{"compound": "TaV3Ti", "space_group": "Pnma, No. 62", "system": "(102) facet", "method": "ML-DFT (r2SCAN)", "work function Φ [eV]": 3.86}
{"compound": "non-crystalline Al26Sc14O60", "method": "ML-r²SCAN+rVV10", "remark": "a learned potential made the glass", "mass per unit volume [g/cm^3]": 3.38}